1. a-Se-Sb-Ge-Ga (12 at.% Sb, 7 at.% Ge and 6 at.% Ga, balance Se): an ML model of a learned potential density 4.6 g/cm3
2. Al4FeAg5Ba2 in #38: ML-r²SCAN bulk modulus B_0 61 GPa
3. trigonal SiTe2 (0001)/ferroelectric orthorhombic HfO2 (110) interface: ML-r²SCAN+rVV10 with HSE06 band edges (remark: this method failed a lab check) Schottky barrier Φ_n 4.0 eV
4. ZrFe2Sr3O8 in #2: ML-r²SCAN+U heat of formation -2.9 eV atom⁻¹